Estimates, from a fitted model

Columns: ML-estimated band gap [electron-volts]; ML-estimated Debye temperature [K]; ML-estimated melting point T_m [K]; ML-estimated highest Γ-point phonon frequency [meV]; ML-estimated formation enthalpy [eV per atom]
CrSr(GeN2)2: 1.73, 476, 1705, 104, -0.58
Fe2(WS4)3: 1.25, 212, 1041, 60.6, -0.51
Li0.45Na0.15Sn2As2: 0.82, 222, 794, 37.7, -0.23
Gd0.06La3.94Fe6O15: 2.08, 461, 1849, 87.7, -2.6
AlSiSe3: 2.62, 229, 1067, 70.5, -0.78
Eu0.04La0.96InPO: 1.22, 273, 1659, 55.9, -2.0
GaAs0.9Bi0.1: 0.82, 311, 1236, 33.3, -0.36
Ag2SrSiSe4 (I-42m, no. 121): 1.59, 183, 1173, 49.6, -0.9
SrAlCuSe3 (Pnma): 2.56, 246, 1264, 43.3, -1.3
Ca4NdClO8: 4.64, 432, 1839, 96.7, -2.8
InSb2S3.2Se0.8Cl: 1.74, 203, 857, 41.1, -0.53
Lu0.4Ho0.6VO4: 3.67, 411, 2009, 112, -3.2
Cu0.8Co0.2O: 1.50, 347, 1381, 73.4, -0.9
CsEr2AsS6.95O0.05: 2.44, 219, 1179, 60.8, -1.4
KHg4Ga5Se12: 1.81, 177, 1043, 35.5, -0.62
Cu2Hg0.3Cd0.7SnS4: 1.14, 256, 1158, 43.8, -0.48
KDyCdS3: 3.18, 229, 1412, 37.7, -1.7
KLi3Se2: 3.57, 313, 1247, 45.3, -1.4
Hf4S7: 1.79, 237, 1908, 41.1, -1.8
Rh0.536In0.134S2: 1.35, 319, 1097, 56.7, -0.47
Ca3Cd2I1.9Cl0.1O4: 3.54, 255, 1487, 70.6, -2.2
Sr2BaWO6: 3.67, 325, 2320, 102, -3.0
CuPb9W2Se4O24: 2.67, 226, 1090, 114, -1.3
Sr(BiO2)2 (C2/c, no. 15): 3.08, 201, 1162, 79.9, -1.8
Sr2HfIrO6: 0.89, 376, 2262, 95.5, -2.8
MoN2(SrO2)6: 2.82, 347, 1531, 146, -2.4
RbCrSe2: 1.40, 246, 1330, 31.7, -1.0
Cu0.47Fe0.53O: 1.28, 427, 1557, 84.1, -1.3
Ca2LaSiN: 0.54, 382, 1735, 55.4, -1.0
PbCSOCl: 3.22, 191, 773, 187, -0.9
SWO6: 3.59, 308, 847, 166, -1.7
N0.9Cl0.1: 4.56, 203, 237, 281, 0.61